These calculated values have been blurred a little, so none is exact

- monoclinic HfO2, Ba_Hf-C_O pair: approximate HSE06 (remark: the host may rearrange around Ba_Hf–C_O(+4); Ba_Hf–C_O(+4) may not be converged) transition level above valence band (+4/+2) 2.35 eV
- 4H-SiC, Cl_C-F_i complex: approximate HSE06 transition level above valence band (+1/0) 2.88 eV
- bulk hexagonal BN, substitutional Mg on the B sublattice: approximate HSE06 energy of the +1/0 transition above the valence band top 1.5 eV
- β-Ga2O3, complex of an interstitial Li atom and Li at a site normally held by Ga at nearest-neighbour separation: approximate HSE06 thermodynamic charge transition level (0/-1) from the valence band 1.27 eV
- baddeleyite (ZrO2), complex of substitutional F on the O sublattice and N in place of one O atom: approximate HSE06 0/-1 ionization level above the VBM 4.9 eV
- α-Al2O3, nearest-neighbor pair of a N_O substitution and Ga at an Al site: approximate HSE06 (remark: Ga_Al–N_O(+4) may not be converged) +4/+3 charge-state transition energy above the VBM 0.44 eV
- bixbyite Sc2O3, extra H atom between lattice sites and F substituting for O on neighbouring sites: approximate HSE06 location of ε(0/-1) above the valence band edge 5.7 eV
- crystalline InGaZnO4, with Ga and Zn ordered in rows, extra F atom between lattice sites in the first coordination shell of Al on the Ga sublattice: approximate HSE06 (remark: Al_Ga–F_i can rearrange into a lower defect) transition level above valence band (0/-1) 1.5 eV
- orthorhombic Si2N2O, B substituting for Si as a nearest neighbour of Al at a site normally held by Si: approximate HSE06 location of ε(-1/-2) above the valence band edge 1.72 eV
- Hf0.5Zr0.5O2 in hafnia's polar orthorhombic form, with Hf and Zr in alternate (001) planes, titanium at a hafnium site: approximate HSE06 ε(0/-1) referenced to the valence band edge 3.27 eV
- zinc-blende InP (space group F-43m), In vacancy beside Si substituting for In: approximate HSE06 (remark: Si_In–v_In can rearrange into a lower defect) (0/-1) level measured from the valence band maximum 0.43 eV
- hafnon, HfSiO4, Ti on Hf's site next to a vacancy of Hf: approximate HSE06 0/-2 level relative to the VBM 1.19 eV
- diamond cubic Si, In_Si-Pt_Si complex: approximate HSE06 thermodynamic 0/-1 level above the valence band 0.21 eV
- zircon, ZrSiO4, P on Si's site next to a vacancy of O: approximate HSE06 transition level above valence band (+3/+1) 2.61 eV
- α-GaN, interstitial H directly beside a single Li atom replacing Ga: approximate HSE06 transition level above valence band (+1/0) 0.55 eV
- w-AlN, Zr on Al's site: approximate HSE06 transition level above valence band (0/-1) 4.88 eV
- CaF2 (space group Fm-3m), F vacancy: approximate HSE06 0/-1 level relative to the VBM 8.21 eV
- alpha-quartz SiO2 (space group P3221), complex of C on the O site and a N atom occupying an O site: approximate HSE06 (remark: C_O–N_O(-1) has rearranged away from the named sites; C_O–N_O(-1) may not be converged; C_O–N_O(-3) may not be converged) location of ε(-1/-3) above the valence band edge 6.84 eV
- rock-salt MgO, single Ti atom replacing Mg adjacent to a vacant Mg site: approximate HSE06 +1/0 level, VBM-referenced 0.75 eV
- zinc-blende GaSb, Zn on the Ga sublattice paired with an empty Ga lattice site at nearest-neighbour distance: approximate HSE06 transition level above valence band (-2/-3) 0.53 eV
- rutile TiO2, vacancy on the O site: approximate HSE06 (remark: sensitive to the host's soft mode) E(+2/+1) − E_VBM 3.02 eV
- cubic Y2O3 (space group Ia-3), Zr_Y-V_Y complex: approximate HSE06 (remark: at or just beyond a band edge in HSE06) -2/-3 level relative to the VBM 5.88 eV
- wurtzite BeO, Li on Be's site next to interstitial H: approximate HSE06 transition level above valence band (0/-2) 6.06 eV
- β-Si3N4, complex of the C_Si substitutional defect and a vacant Si site at nearest-neighbour separation: approximate HSE06 (remark: C_Si–v_Si(+2) can rearrange into a lower defect; the host may rearrange around C_Si–v_Si(+2); C_Si–v_Si(+1) can rearrange into a lower defect; the host may rearrange around C_Si–v_Si(+1); C_Si–v_Si can rearrange into a lower defect) thermodynamic +2/+1 level above the valence band 0.25 eV
- diamond, Sn_C-C_i complex: approximate HSE06 (remark: Sn_C–C_i(0) may not be converged; Sn_C–C_i(-1) may not be converged) E(0/-1) − E_VBM 2.9 eV
- wurtzite ZnO (space group P63mc), Ag_Zn substitution: approximate HSE06 +1/0 charge-state transition energy above the VBM 0.32 eV